Estimated by a model fitted to DFT

ML-HSE06 run on β-Si3N4 in P63/m, Na on Si's site next to a vacancy of Si finished: complex binding energy (neutral pair from neutral constituents, positive if bound) = 3.13 eV
ML-HSE06 run on wurtzite GaN in P63mc, W on Ga's site next to Zn on Ga's site (remark: shallow levels aren't counted) finished: donor ionization energy (+/0) = 0.84 eV